Surrogate-model predictions

According to estimated r2SCAN+rVV10, tetragonal ZrO2(001) deposited on rhombohedral InF3(10-14) has an interfacial work of separation of 1.87 J m-2. According to estimated r2SCAN+rVV10, orthorhombic MoGe2(100) deposited on rhombohedral CrI3(0001) (remark: this method failed a lab check: work of separation) has an interfacial work of separation of 0.43 J m-2.